Estimates, from a fitted model

# ML-estimated band gap E_g [eV]; ML-estimated bulk modulus B [gigapascals]
HoTaCa2O6: 4.65 150
Al0.85Ga0.15As0.49Sb0.51: 1.54 66
ZnZrNa6Se6: 2.37 28
Ag2RbI3: 3.26 11
Cs3Bi1.15Sb0.85Br9 (P-3m1, No. 164): 2.41 14
K2Mg0.75Sr0.25Cl4: 7.42 23
InSb0.96Bi0.04: 0.17 47
Zn2Ge0.8Sn0.2SiAs4 (I-4, No. 82): 1.41 72
ZnTm2SrO5: 4.78 140
Ba3Sm2P4S16: 3.28 34
MgIn0.4Bi3.6S7: 1.14 47
Hg3Te2F2: 2.20 38
Ca2GeS2Se2: 2.50 41
Fe3K2Se4: 0.85 25
Sn2SbS1.79Se0.21I3: 1.59 20
Ag0.97Cu0.03VO3: 2.09 62
Sn0.6Cd0.4AlFeO4 (Pnma, No. 62): 2.33 170
Gd2InTe2Au: 0.60 58
KPPbSe4: 1.92 18
Ni0.96Cu0.04F2: 5.45 110
Fm-3m EuSe0.94S0.06: 2.09 52
Au5Hg8O15F: 1.93 73
NaBaS4As: 2.89 25
NdIn3Se6: 0.99 50